Surrogate-model predictions for real and hypothetical materials (not simulated directly)

cubic ordered K$_{0.875}$Li$_{0.125}$Si in Pa$\bar{3}$ | ML-HSE06 | predicted E$_{g}$ 2.3 eV
V2Ge4N7 in Cm | ML-HSE06 | predicted E$_{g}$ 1.1 eV
monoclinic Fe$_{6}$Bi$_{4}$O$_{15}$ in C2/c | ML-HSE06 | predicted E$_{g}$ 3.2 eV
monoclinic TiLi$_{4}$S$_{4}$ in C2/m | ML-HSE06 | predicted E$_{g}$ 2.4 eV
SrNb4VO12 in P1 | ML-HSE06 | predicted E$_{g}$ 1.3 eV
trigonal Sc$_{3}$Tm$_{2}$Se$_{4}$ in P$\bar{3}$1m | ML-HSE06 (remark: 4f levels left out) | predicted E$_{g}$ 0.0 eV
PbAlICl4 in C2/m | ML-HSE06 | predicted E$_{g}$ 4.0 eV
WCr2Se2S16 in P312 | ML-HSE06+D3 | predicted E$_{g}$ 1.8 eV